Crystal  Symmetry  Method  Average linear CTE at 300 K (r2SCAN) [×10⁻⁶ K⁻¹]
GaTi4SbO12  P21212  ML-r²SCAN, quasi-harmonic to first order  5.9